{"formula": "orthorhombic La₁₁Y₃Bi₂P₄", "sg": "Cmmm", "xc": "ML-r²SCAN+rVV10", "reflectance at a wavelength of 450 nm [%]": 38.4}
{"formula": "trigonal Sc₂FePt₃Ga₂", "sg": "P3m1", "xc": "ML-DFT (r2SCAN)", "reflectance at a wavelength of 450 nm [%]": 46.0}
{"formula": "Y2Pt3Al", "sg": "P63/mmc", "xc": "ML-DFT (r2SCAN)", "reflectance at a wavelength of 450 nm [%]": 51.7}
{"formula": "hexagonal Nb₅In₂SiSb₄", "sg": "P6₃/m", "xc": "ML-r²SCAN+rVV10", "reflectance at a wavelength of 450 nm [%]": 47.3}
{"formula": "monoclinic PdGaTe₄", "sg": "C2/m", "xc": "ML-r²SCAN+rVV10", "reflectance at a wavelength of 450 nm [%]": 63.3}
{"formula": "orthorhombic Ga₄SnBi", "sg": "Pmmn", "xc": "ML-DFT (r2SCAN)", "reflectance at a wavelength of 450 nm [%]": 83.8}
{"formula": "tetragonal Ni₂GaGeSe₄", "sg": "I4̄2m", "xc": "ML-DFT (r2SCAN)", "reflectance at a wavelength of 450 nm [%]": 31.6}
{"formula": "orthorhombic RhB₃", "sg": "Pmna", "xc": "ML-DFT (r2SCAN)", "reflectance at a wavelength of 450 nm [%]": 39.9}
{"formula": "AuRuGe4", "sg": "P2/m", "xc": "ML-r²SCAN+rVV10", "reflectance at a wavelength of 450 nm [%]": 53.0}
{"formula": "orthorhombic Ni₃Pd", "sg": "Pmm2", "xc": "ML-DFT (r2SCAN)", "reflectance at a wavelength of 450 nm [%]": 66.0}
{"formula": "ScCuAuZn", "sg": "F-43m", "xc": "ML-DFT (r2SCAN)", "reflectance at a wavelength of 450 nm [%]": 32.9}
{"formula": "cubic CuMn₄S₈", "sg": "F4̄3m", "xc": "ML-DFT (r2SCAN)", "reflectance at a wavelength of 450 nm [%]": 38.3}
{"formula": "monoclinic La₃Sc₂S₇", "sg": "C2/m", "xc": "ML-DFT (r2SCAN)", "reflectance at a wavelength of 450 nm [%]": 24.2}
{"formula": "tetragonal MgZnSiPRu₂", "sg": "P4̄m2", "xc": "ML-DFT (r2SCAN)", "reflectance at a wavelength of 450 nm [%]": 42.4}
{"formula": "Ti4GaGeN2", "sg": "P-6m2", "xc": "ML-DFT (r2SCAN)", "reflectance at a wavelength of 450 nm [%]": 53.0}
{"formula": "orthorhombic LiAlSi", "sg": "Cmmm", "xc": "ML-DFT (r2SCAN)", "reflectance at a wavelength of 450 nm [%]": 56.0}
{"formula": "tetragonal AlZnIn", "sg": "P4/nmm", "xc": "ML-DFT (r2SCAN)", "reflectance at a wavelength of 450 nm [%]": 86.9}
{"formula": "orthorhombic CoGe₂Sb₂Ir₃Ru₄", "sg": "Pmn2₁", "xc": "ML-DFT (r2SCAN)", "reflectance at a wavelength of 450 nm [%]": 50.3}
{"formula": "monoclinic ScSi₃AgPd", "sg": "C2/m", "xc": "ML-DFT (r2SCAN)", "reflectance at a wavelength of 450 nm [%]": 51.6}
{"formula": "CrMnSb2", "sg": "P-3m1", "xc": "ML-DFT (r2SCAN)", "reflectance at a wavelength of 450 nm [%]": 44.0}
{"formula": "monoclinic La₆P₃Se₂S", "sg": "C2/m", "xc": "ML-DFT (r2SCAN)", "reflectance at a wavelength of 450 nm [%]": 26.8}
{"formula": "tetragonal Ba₂MgZn₈Cu₈Sb₃Au", "sg": "P4̄m2", "xc": "ML-DFT (r2SCAN)", "reflectance at a wavelength of 450 nm [%]": 56.3}
{"formula": "orthorhombic Ba₃PtCu₃", "sg": "Imm2", "xc": "ML-DFT (r2SCAN)", "reflectance at a wavelength of 450 nm [%]": 42.6}
{"formula": "rhombohedral La₂PTe", "sg": "R3̄m", "xc": "ML-r²SCAN+rVV10", "reflectance at a wavelength of 450 nm [%]": 30.3}
{"formula": "tetragonal Ti₇Mn₈Ga", "sg": "P4mm", "xc": "ML-DFT (r2SCAN)", "reflectance at a wavelength of 450 nm [%]": 49.8}
{"formula": "BaPdCd2Te4", "sg": "R-3m", "xc": "ML-DFT (r2SCAN)", "reflectance at a wavelength of 450 nm [%]": 31.9}
{"formula": "tetragonal Ta₄Mn₂Mo₃Pd₁₂Pt₃", "sg": "I4̄m2", "xc": "ML-DFT (r2SCAN)", "reflectance at a wavelength of 450 nm [%]": 57.0}
{"formula": "tetragonal Bi₃MgGa₂", "sg": "P4/mmm", "xc": "ML-DFT (r2SCAN)", "reflectance at a wavelength of 450 nm [%]": 72.2}
{"formula": "tetragonal Al₂Cu₄Ni₄Ag₅Pd₅", "sg": "I4̄2m", "xc": "ML-DFT (r2SCAN)", "reflectance at a wavelength of 450 nm [%]": 56.2}
{"formula": "rhombohedral Ni₅Al₃Si₅", "sg": "R3m", "xc": "ML-DFT (r2SCAN)", "reflectance at a wavelength of 450 nm [%]": 44.1}
{"formula": "tetragonal Ni₂CoAu", "sg": "I4/mmm", "xc": "ML-DFT (r2SCAN)", "reflectance at a wavelength of 450 nm [%]": 62.8}
{"formula": "monoclinic Sn₂GeSb", "sg": "P2₁/m", "xc": "ML-DFT (r2SCAN)", "reflectance at a wavelength of 450 nm [%]": 74.3}